Compound, Functional, Interface energy E_int [J/m2]
V3Sn/ZnTe (001) Schottky junction, ML-r²SCAN, 1.04
PdCu/GaSb (110) Schottky junction, ML-r²SCAN, -0.28
CaGe2 on BeTe(001), ML-r²SCAN, -0.69
ScCu2Ga/O-terminated diamond (110) Schottky junction, ML-r²SCAN, -2.76
ZrGe/CdSe (000-1) Schottky junction, ML-r²SCAN, -0.26
YIn/Ga2AsP (001) Schottky junction, ML-r²SCAN, -1.01
Bi/CdZnTe2 (110) Schottky junction, ML-r²SCAN, 0.48
ErGa2/CdSe (000-1) Schottky junction, ML-r²SCAN, -0.60
NiGa/CdSe (000-1) Schottky junction, ML-r²SCAN, 0.87
Ba/InAlAs2 (001) Schottky junction, ML-r²SCAN, -2.22
Ti3Pt5 on ZnTe(001), ML-r²SCAN, 1.10
Tl/α-Ga2O3 (0001) Schottky junction, ML-r²SCAN, 1.11